These calculated values have been blurred a little, so none is exact

Compound & Case & Method & Association energy ((Sn_Hf-Ti_Hf)[+] from Sn_Hf[0] + Ti_Hf[+], positive if bound) [eV] \\
\hline
monoclinic hafnium oxide & tin-titanium pair (Sn_Hf–Ti_Hf) & approximate HSE06 & -0.41 \\